| compound | symmetry | theory | remark | top optical phonon [cm⁻¹] |
|---|---|---|---|---|
| CsKNd2ZnCdTe6 | Cmcm, orthorhombic | ML-DFT (r2SCAN) | without LO-TO splitting | 186 |
| FeTiO4 | P1, triclinic | ML-r²SCAN+U | without LO-TO splitting | 813 |
| InPO4·2H2O | P21/c | ML-r²SCANh | without LO-TO splitting | 3499 |
| Np2RhH6 | Fm-3m | ML-DFT (r2SCAN) | without LO-TO splitting | 1599 |
| ScRuRhO4 | Cm, monoclinic | ML-DFT (r2SCAN) | without LO-TO splitting | 642 |
| Mg3Cu2Be | Fd-3m | ML-DFT (r2SCAN) | without LO-TO splitting | 464 |
| Mg2NbN3 | Cmc21, orthorhombic | ML-DFT (r2SCAN) | without LO-TO splitting | 836 |
| LaIrAsO6 | P312, trigonal | ML-PBEsol+U | without LO-TO splitting | 707 |
| Hg2GeSe4 | I-4, tetragonal | ML-r²SCANh | without LO-TO splitting | 280 |
| Sr2MoO5 | Pna21, orthorhombic | ML-r²SCAN+U | without LO-TO splitting | 865 |
| calcium metaantimonate (CaSb2O6) | Pmma, orthorhombic | ML-DFT (r2SCAN) | without LO-TO splitting | 790 |
| KSrPuBr3F3 | P21 | ML-r²SCAN+U+rVV10 | without LO-TO splitting | 364 |
| Sr2MgN2 | Cmc21, orthorhombic | ML-r²SCAN+rVV10 | without LO-TO splitting | 503 |
| ZrWO5 | C2/c, monoclinic | ML-hybrid DFT (HSE06) | without LO-TO splitting | 1022 |
| Cd(C5H3Se2P2)(P3) | P21/c, monoclinic | ML-r²SCAN+D4 | without LO-TO splitting | 2681 |
| Cd4MgTe5 | P3121, trigonal | ML-HSEsol | without LO-TO splitting | 270 |
| LaScSnO5 | Pnma | ML-DFT (r2SCAN) | without LO-TO splitting | 743 |
| LuTa3(PO4)6 | R3, rhombohedral | ML-DFT (r2SCAN) | without LO-TO splitting | 1292 |
| Cs15Al7Sb14Te2Rh | P1, triclinic | ML-r²SCAN+rVV10 | without LO-TO splitting | 387 |
| Ag2PtTeO6 | P-31c, trigonal | ML-DFT (r2SCAN) | without LO-TO splitting | 647 |
| LiMn3Se2S4 | P-3m1, trigonal | ML-hybrid DFT (HSE06) | without LO-TO splitting | 359 |
| CuIn5Se4S4 | P4212, tetragonal | ML-r²SCAN+rVV10 | without LO-TO splitting | 329 |
| Li3Si4H11WN5 | Cc | ML-r²SCAN+rVV10 | without LO-TO splitting | 2747 |
| BaSrGeO3 | P4/n, tetragonal | ML-r²SCAN+U | without LO-TO splitting | 702 |
| α-barium dichromate | - | ML-DFT (r2SCAN) | without LO-TO splitting | 1040 |
| Au2InBi2 | P63/mmc, hexagonal | ML-DFT (r2SCAN) | without LO-TO splitting | 137 |
| Ba3ZrScCu5Se3O17 | P-1, triclinic | ML-DFT (r2SCAN) | without LO-TO splitting | 814 |
| RbHB2P2O9 | P21/c, monoclinic | ML-DFT (r2SCAN) | without LO-TO splitting | 2741 |
| NaMnCrO4 | R-3m, rhombohedral | ML-r²SCAN+U | without LO-TO splitting | 673 |
| La2Cr3GaS6Cl3 | Pnma, orthorhombic | ML-DFT (r2SCAN) | without LO-TO splitting | 383 |
| C6H4Cl2N2O2 | P21/c, monoclinic | ML-DFT (r2SCAN) | without LO-TO splitting | 3152 |
| Ti2Si | P-62m, hexagonal | ML-DFT (r2SCAN) | without LO-TO splitting | 442 |